Machine-learning estimates, not calculations

R-3m Ti5Al2C3(0001) on Pm-3m Pd3Sn(110)
functional: ML-predicted r2SCAN+rVV10
ideal work of separation (W_sep): 4.3 J m⁻²

hexagonal YSi₂(10-11) on ZrIr₃(111)
functional: ML-predicted r2SCAN+rVV10
ideal work of separation (W_sep): 3.7 J m⁻²